## β-Al0.25In0.25Ga1.5O3/β-Al1.25Ga0.75O3 on β-Al1.5Ga0.5O3(−201)
an ML model of a dielectric-dependent hybrid + spin-orbit coupling results
remark: this method failed a lab check
valence band offset ΔE_v (positive if lower in β-Al1.25Ga0.75O3): 0.50 eV

## β-(InxGa1−x)2O3 (x = 0.25)/β-(AlxIn1−x)2O3 (x = 0.75) heterojunction, coherently strained to (010)-oriented β-Ga2O3
an ML model of a dielectric-dependent hybrid + spin-orbit coupling results
remark: this method failed a lab check
valence band offset ΔE_v (positive if lower in β-Al1.5In0.5O3): 0.26 eV

## LaxY1−xAlO3 (x = 0.5)/LaAlxY1−xO3 (x = 0.5) heterojunction, coherently strained to (001)-oriented AgTaO3
an ML model of a dielectric-dependent hybrid + spin-orbit coupling results
remark: this method failed a lab check
valence band offset ΔE_v (positive if lower in LaAl0.5Y0.5O3): -0.06 eV

## KNbxSb1−xO3 (x = 0.5)/LaScO3 heterojunction, coherently strained to (001)-oriented LaScO3
an ML model of a dielectric-dependent hybrid + spin-orbit coupling results
remark: this method failed a lab check
valence band offset ΔE_v (positive if lower in LaScO3): -0.18 eV

## β-Al0.5In0.25Ga1.25O3/β-AlxIn1−xGaO3 (x = 0.75) heterojunction, coherently strained to (001)-oriented β-Al1.5In0.25Ga0.25O3
an ML model of a dielectric-dependent hybrid + spin-orbit coupling results
remark: this method failed a lab check
valence band offset ΔE_v (positive if lower in β-Al0.75In0.25GaO3): 0.10 eV

## β-(AlxGa1−x)2O3 (x = 0.375)/β-(AlxGa1−x)2O3 (x = 0.75) heterojunction, coherently strained to (001)-oriented β-Al0.5Ga1.5O3
an ML model of a dielectric-dependent hybrid + spin-orbit coupling results
remark: this method failed a lab check
valence band offset ΔE_v (positive if lower in β-Al1.5Ga0.5O3): 0.23 eV

## LaInO3/LaGa0.5In0.5O3 on K0.5Ag0.5TaO3(001)
an ML model of a dielectric-dependent hybrid + spin-orbit coupling results
remark: this method failed a lab check
valence band offset ΔE_v (positive if lower in LaGa0.5In0.5O3): 0.27 eV

## SrHfxSn1−xO3 (x = 0.5)/PbZrxSn1−xO3 (x = 0.25) heterojunction, coherently strained to (001)-oriented SrTiO3
an ML model of a dielectric-dependent hybrid + spin-orbit coupling results
remark: this method failed a lab check
valence band offset ΔE_v (positive if lower in PbZr0.25Sn0.75O3): -1.23 eV

## SrSnO3/BaxPb1−xHfO3 (x = 0.5) heterojunction, coherently strained to (001)-oriented KNbO3
an ML model of a dielectric-dependent hybrid + spin-orbit coupling results
remark: this method failed a lab check
valence band offset ΔE_v (positive if lower in Ba0.5Pb0.5HfO3): -1.20 eV

## NaTaxSb1−xO3 (x = 0.75)/KTaxSb1−xO3 (x = 0.75) heterojunction, coherently strained to (001)-oriented LaAl0.75Lu0.25O3
an ML model of a dielectric-dependent hybrid + spin-orbit coupling results
remark: this method failed a lab check
valence band offset ΔE_v (positive if lower in KTa0.75Sb0.25O3): -0.09 eV

## LaAlxSc1−xO3 (x = 0.75)/KTaxNb1−xO3 (x = 0.25) heterojunction, coherently strained to (001)-oriented PbTiO3
an ML model of a dielectric-dependent hybrid + spin-orbit coupling results
remark: this method failed a lab check
valence band offset ΔE_v (positive if lower in KTa0.25Nb0.75O3): 0.02 eV

## Sr0.5Ca0.5Zr0.75Ti0.25O3/CaZrO3 heterojunction, coherently strained to (001)-oriented Ba0.5Pb0.5TiO3
an ML model of a dielectric-dependent hybrid + spin-orbit coupling results
remark: this method failed a lab check
valence band offset ΔE_v (positive if lower in CaZrO3): 0.11 eV

## β-Al0.5In0.25Ga1.25O3/β-AlInxGa1−xO3 (x = 0.5) heterojunction, coherently strained to (001)-oriented β-Al0.75Ga1.25O3
an ML model of a dielectric-dependent hybrid + spin-orbit coupling results
remark: this method failed a lab check
valence band offset ΔE_v (positive if lower in β-AlIn0.5Ga0.5O3): -0.01 eV

## Ca0.5Pb0.5HfO3/BaZrO3 on Ba0.5Ca0.5ZrO3(001)
an ML model of a dielectric-dependent hybrid + spin-orbit coupling results
remark: this method failed a lab check
valence band offset ΔE_v (positive if lower in BaZrO3): 1.24 eV

## BaxPb1−xSnO3 (x = 0.5)/PbSnO3 heterojunction, coherently strained to (001)-oriented KTaO3
an ML model of a dielectric-dependent hybrid + spin-orbit coupling results
remark: this method failed a lab check
valence band offset ΔE_v (positive if lower in PbSnO3): -0.33 eV

## SrxPb1−xTiO3 (x = 0.5)/SrxPb1−xSnO3 (x = 0.5) heterojunction, coherently strained to (001)-oriented NdGaO3
an ML model of a dielectric-dependent hybrid + spin-orbit coupling results
remark: this method failed a lab check
valence band offset ΔE_v (positive if lower in Sr0.5Pb0.5SnO3): 0.53 eV

## β-Al1.25Ga0.75O3/β-Al1.5In0.25Ga0.25O3 on β-Al0.25In0.25Ga1.5O3(010)
an ML model of a dielectric-dependent hybrid + spin-orbit coupling results
remark: this method failed a lab check
valence band offset ΔE_v (positive if lower in β-Al1.5In0.25Ga0.25O3): 0.14 eV

## SrHf0.5Ti0.5O3/CaHf0.5Ti0.5O3 on Ca0.5Pb0.5HfO3(001)
an ML model of a dielectric-dependent hybrid + spin-orbit coupling results
remark: this method failed a lab check
valence band offset ΔE_v (positive if lower in CaHf0.5Ti0.5O3): 0.02 eV

## BiScxIn1−xO3 (x = 0.75)/CaZrO3 heterojunction, coherently strained to (001)-oriented BiSc0.75In0.25O3
an ML model of a dielectric-dependent hybrid + spin-orbit coupling results
remark: this method failed a lab check
valence band offset ΔE_v (positive if lower in CaZrO3): 1.23 eV

## β-(InxGa1−x)2O3 (x = 0.25)/β-(AlxGa1−x)2O3 (x = 0.125) heterojunction, coherently strained to (001)-oriented β-AlGaO3
an ML model of a dielectric-dependent hybrid + spin-orbit coupling results
remark: this method failed a lab check
valence band offset ΔE_v (positive if lower in β-Al0.25Ga1.75O3): 0.21 eV

## KTaxSb1−xO3 (x = 0.75)/PbZrO3 heterojunction, coherently strained to (001)-oriented La0.5Bi0.5ScO3
an ML model of a dielectric-dependent hybrid + spin-orbit coupling results
remark: this method failed a lab check
valence band offset ΔE_v (positive if lower in PbZrO3): -1.14 eV

## BaSnxTi1−xO3 (x = 0.25)/KNbxSb1−xO3 (x = 0.5) heterojunction, coherently strained to (001)-oriented GdScO3
an ML model of a dielectric-dependent hybrid + spin-orbit coupling results
remark: this method failed a lab check
valence band offset ΔE_v (positive if lower in KNb0.5Sb0.5O3): 0.34 eV

## KTa0.25Nb0.75O3/CaSnO3 on BiAl0.25Sc0.75O3(001)
an ML model of a dielectric-dependent hybrid + spin-orbit coupling results
remark: this method failed a lab check
valence band offset ΔE_v (positive if lower in CaSnO3): 0.79 eV

## β-(AlxGa1−x)2O3 (x = 0.125)/β-AlxIn1−xGaO3 (x = 0.5) heterojunction, coherently strained to (−201)-oriented β-AlGaO3
an ML model of a dielectric-dependent hybrid + spin-orbit coupling results
remark: this method failed a lab check
valence band offset ΔE_v (positive if lower in β-Al0.5In0.5GaO3): -0.49 eV

## SrZrO3/PbSnO3 heterojunction, coherently strained to (001)-oriented CaHfO3
an ML model of a dielectric-dependent hybrid + spin-orbit coupling results
remark: this method failed a lab check
valence band offset ΔE_v (positive if lower in PbSnO3): -1.00 eV

## BiScO3/K0.5Ag0.5Ta0.25Nb0.75O3 heterojunction, coherently strained to (001)-oriented AgTaO3
an ML model of a dielectric-dependent hybrid + spin-orbit coupling results
remark: this method failed a lab check
valence band offset ΔE_v (positive if lower in K0.5Ag0.5Ta0.25Nb0.75O3): 0.52 eV

## NaSbO3/CaTiO3 heterojunction, coherently strained to (001)-oriented CaTiO3
an ML model of a dielectric-dependent hybrid + spin-orbit coupling results
remark: this method failed a lab check
valence band offset ΔE_v (positive if lower in CaTiO3): -1.07 eV

## NaNbO3/LaAlxSc1−xO3 (x = 0.5) heterojunction, coherently strained to (001)-oriented SrSnO3
an ML model of a dielectric-dependent hybrid + spin-orbit coupling results
remark: this method failed a lab check
valence band offset ΔE_v (positive if lower in LaAl0.5Sc0.5O3): 0.26 eV

## SrHfxTi1−xO3 (x = 0.75)/Ba0.5Sr0.5Zr0.75Sn0.25O3 heterojunction, coherently strained to (001)-oriented LaInO3
an ML model of a dielectric-dependent hybrid + spin-orbit coupling results
remark: this method failed a lab check
valence band offset ΔE_v (positive if lower in Ba0.5Sr0.5Zr0.75Sn0.25O3): 0.29 eV

## YScO3/CaZr0.5Ti0.5O3 on BaHf0.5Sn0.5O3(001)
an ML model of a dielectric-dependent hybrid + spin-orbit coupling results
remark: this method failed a lab check
valence band offset ΔE_v (positive if lower in CaZr0.5Ti0.5O3): 0.24 eV

## β-AlInxGa1−xO3 (x = 0.25)/β-AlGaO3 heterojunction, coherently strained to (010)-oriented β-Al0.5In0.25Ga1.25O3
an ML model of a dielectric-dependent hybrid + spin-orbit coupling results
remark: this method failed a lab check
valence band offset ΔE_v (positive if lower in β-AlGaO3): -0.08 eV

## β-Al1.25In0.25Ga0.5O3/β-(AlxIn1−x)2O3 (x = 0.75) heterojunction, coherently strained to (001)-oriented β-Ga2O3
an ML model of a dielectric-dependent hybrid + spin-orbit coupling results
remark: this method failed a lab check
valence band offset ΔE_v (positive if lower in β-Al1.5In0.5O3): 0.04 eV